formula; theory; remark; n-type Schottky barrier [eV]
P63/mcm Ti5Si3(10-10) on C2 BaTi2O5(001); ML-r²SCAN+rVV10 with HSE06 band edges; this method failed a lab check; 0.14